Estimates for ideal, clean interfaces

Cmcm NiB(111) on Pm-3m YPd3(100) was studied in estimated r2SCAN+rVV10, where its work of interfacial separation equals 3.5 J/m².
a Dy (0001) (P63/mmc)/TiAl (001) (P4/mmm) stack was studied in estimated r2SCAN+rVV10, where its work of interfacial separation equals 3.1 J/m².